Learned estimates of DFT results (not simulated directly):

tetragonal Pt4Pd4Cu3Zn3 (P4/mmm) / ML-DFT-r2SCAN / cohesive energy per atom: 4.28 eV/atom
orthorhombic GaAl2Hf3 (Pbcm) / ML-DFT-r2SCAN / cohesive energy per atom: 5.33 eV/atom